Estimated by a model fitted to DFT

Diffusion of oxygen-site tellurium via oxygen vacancies in bixbyite In2O3 (q=0) was studied in ML-estimated DFT-r2SCAN, where its migration barrier equals 3.25 eV.
Migration of the vanadium interstitial in zinc blende GaAs (q=0) was studied in surrogate DFT-r2SCAN, where its migration barrier equals 1.14 eV.
Within ML-estimated DFT-HSE06, Ta on Sn's site next to interstitial Be in alpha-SnO [P4/nmm] (remark: shallow levels aren't counted) is found to have a transition level above valence band (+3/+1) of 0.57 eV.
A defect pair of a fluorine-for-nitrogen substitution and a selenium-for-nitrogen substitution (FN–SeN) in wurtzite GaN [P63mc, hexagonal] was studied in ML-estimated DFT-HSE06 (remark: shallow levels aren't counted), where its transition level above valence band (+3/+1) equals 1.95 eV.